{"compound": "Ba2Ag2NpS5", "space_group": "C2/m", "method": "ML-r2SCAN+rVV10", "estimated electronic band gap [eV]": 0.9}
{"compound": "Fm-3m Rb2S(111) on R-3c TeO3(01-12)", "method": "ML-r2SCAN+rVV10 with HSE06 band edges", "ΔE_v (film relative to the substrate) [eV]": 2.4}
{"compound": "amorphous aluminum silicon hafnium tantalum oxide (Al₀.₆₇Si₀.₁₆Hf₀.₁₁Ta₀.₀₆O₁.₆₉₅)", "method": "ML-r2SCAN with HSE06's shift", "remark": "a learned potential made the glass; this method failed a lab check", "estimated Tauc optical gap [eV]": 5.5}
{"compound": "Fm-3m BaS(100) on Pnnm InS(010)", "method": "ML-r2SCAN+rVV10 with HSE06 band edges", "ΔE_v (film relative to the substrate) [eV]": -0.3}
{"compound": "interface of CaSnO₃ with CaZr₀.₅Ge₀.₅O₃ grown on PrScO₃(001)", "method": "an ML model of a dielectric-dependent hybrid + spin-orbit coupling", "remark": "this method failed a lab check", "ΔE_v (first layer relative to the second layer) [eV]": -0.3}
{"compound": "CdSi₂O₅", "space_group": "Pnma", "system": "O self-interstitial (Oᵢ)", "method": "ML-HSE06 hybrid DFT", "remark": "further charges may be stable", "(0/−) CTL above the VBM [eV]": 2.9}
{"compound": "amorphous Ti74Al21Hf5 oxide", "method": "ML-r2SCAN+rVV10", "remark": "a learned potential made the glass", "volumetric mass density [g/cm3]": 4.1}
{"compound": "CuCa₂Ge₂", "space_group": "C2/m", "method": "ML-r2SCAN meta-GGA", "bulk modulus K [GPa]": 60}
{"compound": "KSb", "space_group": "P2₁/c", "system": "In replacing Sb (In_Sb)", "method": "ML-r2SCAN+rVV10 with HSE06 band edges", "remark": "further charges may be stable", "(+/0) CTL above the VBM [eV]": 0.2}
{"compound": "Rh(111)/ML Bi₂Te₃ contact", "method": "ML-r2SCAN+rVV10", "work of adhesion W_adh for rigid separation [J m⁻²]": 1.9}
{"compound": "AgErGe(110)", "space_group": "Cm", "method": "ML-r2SCAN+rVV10", "surface energy per unit area [J m⁻²]": 1.5}
{"compound": "YScAuAg", "space_group": "F-43m", "method": "ML-r2SCAN meta-GGA", "estimated electronic band gap [eV]": 0.0}
{"compound": "Cs₁₀O₃Cl₄", "space_group": "I4/mmm", "method": "ML-r2SCAN+rVV10", "electron effective mass [m₀]": 0.4}
{"compound": "V₃Ge on top of 6H-SiC(0001)", "method": "ML-r2SCAN with HSE06 band edges", "remark": "this method failed a lab check", "φ_Bn [eV]": 0.7}
{"compound": "film of V(110) on ZnF₂(100)", "method": "ML-r2SCAN+rVV10", "remark": "this method failed a lab check", "work of interfacial separation per unit area [J m⁻²]": 2.5}
{"compound": "stack with a mixed oxide of europium (75%) and germanium (25%) between amorphous SiO₂ and amorphous HfO₂", "method": "ML-r2SCAN meta-GGA", "remark": "a learned potential made the glass; this method failed a lab check; the HfO2 is largely crystalline", "shift in threshold voltage [V]": -0.36}